crystal; space group; system; functional; ionisation energy [eV]
Mg3VN3 (110); Cmcm; from the bulk band edges; ML-r2SCAN; 3.2
BaScCuS3 (011); Cmcm; from the bulk band edges; ML-r²SCAN+rVV10; 5.2